At the ML-r2SCAN+rVV10 shifted to the HSE06 gap level, C3H10CdCl2O2Se (space group Pna21) shows an Abbe number of 39.6.
At the ML-r2SCAN shifted to the HSE06 gap level, Ga4O7Sn (space group Pmn21) shows an Abbe number of 24.6.
At the ML-r2SCAN shifted to the HSE06 gap level, MgSi(BO3)2 (space group R-3) shows an Abbe number of 90.
According to ML-r2SCAN+U shifted to the HSE06 gap, BiF6Ga (space group R-3) has an Abbe number of 46.8.
At the ML-r2SCAN shifted to the HSE06 gap level, CrMg2O8Sb2 (space group P-3) shows an Abbe number of 20.9.
According to ML-r2SCAN shifted to the HSE06 gap, DyFeH5 (space group I222) has an Abbe number of 11.8.
According to ML-r2SCAN+rVV10 shifted to the HSE06 gap, CaH11N8O4 (space group P-1) has an Abbe number of 17.8.
According to ML-r2SCAN+rVV10 shifted to the HSE06 gap, Ac2S2Te (space group P-3m1) has an Abbe number of 13.1.